Estimates, from a fitted model

# ML-estimated atomic volume [Å³]; ML-estimated formation enthalpy [eV/atom]; ML-estimated Vickers hardness H_V [GPa]
CsMgAlTe3, 37.1 -1.0 1.40
Nd6B2C3Br3, 20.8 -1.1 5.1
N5H5OS, 9.95 0.00 0.67
NaBIn2H9O, 12.27 -0.26 1.30
FeO3W0.45Te0.55, 13.18 -1.6 5.3
SrAl2HfO6, 10.58 -3.6 14.9
In1.72Sn0.28O3, 12.57 -1.9 8.3
K3P5O5F, 18.64 -1.9 3.37
Be2TeCl2, 22.7 -1.2 2.09
Co3N22Zr8, 10.34 -0.9 16.8
Ir3N12I2O12, 18.38 -0.04 2.03
Sr7Sm6Ge2Pd3O23, 14.26 -2.9 8.1
Re2N2ClH9, 10.19 -0.32 2.11
Ba2YbBi2ClO6, 19.36 -2.5 3.84
Ti3NO2, 10.00 -2.5 12.8
C4H4PO6F, 10.64 -1.0 1.86
Cs5ClO6, 24.1 -1.4 1.09
Al2NAs, 15.45 -0.9 8.6
KRuP2O7, 13.27 -2.2 7.6
Ge4C60, 6.73 0.12 68
Sm3MnGaS7, 21.4 -1.8 3.95
RbMoW3, 21.0 0.21 5.3
Ge4PrCo, 18.34 -0.52 4.98
FeNiW3O8, 10.87 -1.8 9.4
YbZn4Cd, 18.70 -0.29 3.63
Ba3GaF9(H2O), 14.24 -3.3 1.98
NaMg2H3SeSO10, 10.54 -1.8 3.27
CsK5NiRu2O8, 17.92 -1.5 3.77
Sc5Te2As2, 21.9 -1.4 5.1
K5Mn3H28O22, 9.60 -1.3 1.22
DyInPd, 21.4 -0.9 3.31
Co0.58Ni0.42TiO3 (space group R-3), 10.27 -2.5 7.3